crystal & theory & remark & rigid work of separation [J/m^2] \\
\hline
Y3Si on amorphous ZrO2 & ML-DFT (r2SCAN) & a learned potential made the glass & 4.37 \\
BiMg deposited on ZrO$_2$ & ML-DFT (r2SCAN) & a learned potential made the glass & 1.63 \\
Ru$_3$Cu deposited on Al$_2$O$_3$, with 2 O/nm² at the interface & ML-DFT (r2SCAN) & a learned potential made the glass & 1.68 \\
ReTi deposited on SiO$_2$ & ML-DFT (r2SCAN) & a learned potential made the glass & 2.78 \\
crystalline Ti3ZrN4 on amorphous SiO2 & ML-DFT (r2SCAN) & a learned potential made the glass & 0.94 \\
Bi3Ti on amorphous Al2O3 & ML-DFT (r2SCAN) & a learned potential made the glass & 0.34 \\
Ba$_3$Au deposited on Al$_2$O$_3$ & ML-DFT (r2SCAN) & a learned potential made the glass & 2.14 \\
Cd$_3$Ca deposited on ZrO$_2$, with 7 O/nm² at the interface & ML-DFT (r2SCAN) & a learned potential made the glass & 3.35 \\
crystalline TiZrC$_2$ deposited on HfO$_2$ & ML-DFT (r2SCAN) & a learned potential made the glass & 1.78 \\
IrTa deposited on SiO$_2$ & ML-DFT (r2SCAN) & a learned potential made the glass & 1.84 \\
crystalline Ru$_3$Hf deposited on SiO$_2$ & ML-DFT (r2SCAN) & a learned potential made the glass & 2.03 \\
BaNb deposited on SiO$_2$ & ML-DFT (r2SCAN) & a learned potential made the glass & 2.49 \\
LuTl deposited on Al$_2$O$_3$ & ML-DFT (r2SCAN) & a learned potential made the glass & 2.30 \\
largely disordered BeW deposited on Al$_2$O$_3$ & ML-DFT (r2SCAN) & a learned potential made the glass & 2.85 \\
crystalline Mg$_3$TiN$_4$ deposited on ZrO$_2$ & ML-DFT (r2SCAN) & a learned potential made the glass & 3.11 \\
Ti$_3$Cu deposited on SiO$_2$ & ML-DFT (r2SCAN) & a learned potential made the glass & 2.71 \\
AlGa on amorphous HfSiO4 & ML-DFT (r2SCAN) & a learned potential made the glass & 0.95 \\
largely disordered TaZn on amorphous Al2O3 & ML-DFT (r2SCAN) & a learned potential made the glass & 2.65 \\
crystalline W$_3$Ir deposited on HfSiO$_4$ & ML-DFT (r2SCAN) & a learned potential made the glass & 1.92 \\
Pb$_3$Ba deposited on Al$_2$O$_3$ & ML-DFT (r2SCAN) & a learned potential made the glass & 1.15 \\
crystalline Ta$_3$Ni deposited on ZrO$_2$, with 7 O/nm² at the interface & ML-DFT (r2SCAN) & a learned potential made the glass & 3.13 \\
La$_3$Ru deposited on Al$_2$O$_3$ & ML-DFT (r2SCAN) & a learned potential made the glass & 2.77 \\
largely disordered PbY deposited on HfO$_2$ & ML-DFT (r2SCAN) & a learned potential made the glass & 2.95 \\
HfMo deposited on HfO$_2$ & ML-DFT (r2SCAN) & a learned potential made the glass & 3.62 \\